# Neural-network predictions for known or invented materials (not calculations)

Calculations on Sr₂Ge₂Si (Fmmm, #69) with ML-r²SCAN yield a predicted electronic band gap of 0.00 eV.
With ML-r2SCAN with HSE06 band edges, we obtain for ScPd2Ga on ZnO(0001) (remark: this method failed a lab check) an electron injection barrier of -0.75 eV.
With ML-r²SCAN, we obtain for Lu2Th(CN2)5 (Pmmm) a bulk elastic modulus of 88 GPa.
Calculations on amorphous Si63La27Ti10 oxide with ML-HSE06 (remark: a learned potential made the glass) yield a predicted energy gap including band tails of 4.98 eV.